Calculated results with some random noise added

| Formula | Case | Functional | Result |
|---|---|---|---|
| monoclinic HfO2 | Mg at a Hf site next to substitutional S on the O sublattice | approximate HSE06 | binding energy of the complex formed via Mg_Hf(-2) + S_O(+2) → Mg_Hf–S_O(0) 1.73 eV |
| 4H-SiC | substitutional P on the C site with one N atom in place of a host C atom as its nearest neighbour | approximate HSE06 | +2/+1 level relative to the VBM 2.74 eV |
| α-Al2O3 | complex of C occupying one Al site and C on the Al sublattice at nearest-neighbour separation | approximate HSE06 | energy of the +3/+2 transition above the valence band top 0.19 eV |